Sc on AlGaSb2(110) / ML-r2SCAN meta-GGA / γ$_{int}$ -1.59 J m-2
LaPt2 on Ga2AsP(110) / ML-r2SCAN meta-GGA / γ$_{int}$ 0.29 J m-2